crystal & symmetry & method & result \\
\hline
Y$_4$SbTeRh$_2$ & #38 & ML-r²SCAN & interband ε$_2$ at 3 eV 12.0 \\
TlNiAtO6 & P312, trigonal & ML-r²SCAN+U & Debye velocity 2.86 km s⁻¹ \\